Surrogate-model predictions

estimated r2SCAN gives interstitial B (B_i) diffusion in cubic GaSb (space group No. 216) (zinc-blende, q=-1) a migration barrier of 0.64 eV.
ML-estimated HSE06 predicts that the (Ni_i–Li_Ga) defect complex in wurtzite GaN (space group No. 186) (remark: shallow levels aren't counted) has an acceptor ionization energy (0/1-) of 1.86 eV.
ML-HSE06 predicts that the (N_O–B_Sn) defect complex in cassiterite (O2Sn) has an association energy for neutral pair from neutral constituents (> 0 is attractive) of 0.93 eV.
estimated r2SCAN gives Co migration by the interstitial mechanism in GeO2 (space group P42/mnm) (rutile, charge +3) a migration barrier of 2.14 eV.